# Properties predicted by machine learning for known or invented materials (not calculations)

amorphous Pr0.7B0.3O0.91N0.39 on GaN by ML-r2SCAN with hybrid band edges (remark: a learned potential made the glass; this method failed a lab check; 4f levels left out) => CBO (Pr0.7B0.3O0.91N0.39 relative to GaN) 1.28 eV
amorphous In0.9Hf0.1O1.33N0.15 on GaN by ML-r2SCAN with hybrid band edges (remark: a learned potential made the glass; this method failed a lab check) => CBO (In0.9Hf0.1O1.33N0.15 relative to GaN) -1.38 eV
Ti2Tb2O7 on a single-layer WSe2 substrate by ML-r2SCAN with hybrid band edges (remark: a learned potential made the glass; this method failed a lab check; 4f levels left out) => CBO (Ti2Tb2O7 relative to WSe2) 1.36 eV
Nd0.6Ga0.4O0.91N0.39 on a GaN substrate by ML-r2SCAN with hybrid band edges (remark: a learned potential made the glass; this method failed a lab check; 4f levels left out) => CBO (Nd0.6Ga0.4O0.91N0.39 relative to GaN) 0.83 eV
Si2Ta2O9 on a SiGe3 substrate by ML-r2SCAN with hybrid band edges (remark: a learned potential made the glass; this method failed a lab check) => CBO (Si2Ta2O9 relative to SiGe3) 1.70 eV
Zr0.6Ti0.4O2 on a single-layer WSe2 substrate by ML-r2SCAN with hybrid band edges (remark: a learned potential made the glass; this method failed a lab check) => CBO (Zr0.6Ti0.4O2 relative to WSe2) 0.35 eV
Dy0.7Si0.3O1.65 on a single-layer MoSe2 substrate by ML-r2SCAN with hybrid band edges, after melting in r2SCAN (remark: this method failed a lab check; 4f levels left out) => CBO (Dy0.7Si0.3O1.65 relative to MoSe2) 2.83 eV
amorphous Sc0.6Mg0.4O1.3 on InGaSb2 by ML-r2SCAN with hybrid band edges (remark: a learned potential made the glass; this method failed a lab check) => CBO (Sc0.6Mg0.4O1.3 relative to InGaSb2) 2.96 eV
LaO1.29N0.14 on a Si substrate by ML-r2SCAN with hybrid band edges (remark: a learned potential made the glass; this method failed a lab check) => CBO (La1O1.29N0.14 relative to Si) 1.31 eV
Hf0.9Ga0.1O1.95 on a Ge substrate by ML-r2SCAN with hybrid band edges (remark: a learned potential made the glass; this method failed a lab check) => CBO (Hf0.9Ga0.1O1.95 relative to Ge) 2.61 eV
Ca0.7Si0.3O1.11N0.12 on a single-layer MoS2 substrate by ML-r2SCAN with hybrid band edges (remark: a learned potential made the glass; this method failed a lab check) => CBO (Ca0.7Si0.3O1.11N0.12 relative to MoS2) 3.19 eV
Ti0.6Hf0.4O2 on an InAs substrate by ML-r2SCAN with hybrid band edges (remark: a learned potential made the glass; this method failed a lab check) => CBO (Ti0.6Hf0.4O2 relative to InAs) 2.30 eV